Estimates for ideal, clean interfaces

crystal & functional & remark & work of separation (WoS) [J/m²] \\
\hline
Pm-3m Sr3SnO(100) on R-3m RbDyO2(10-14) & estimated r2SCAN+rVV10 & this method failed a lab check: work of separation & 1.33 \\
face-centered cubic Al(110) on an α-BaCu$_{2}$Se$_{2}$(001) substrate & estimated r2SCAN+rVV10 & this method failed a lab check: work of separation & 1.72 \\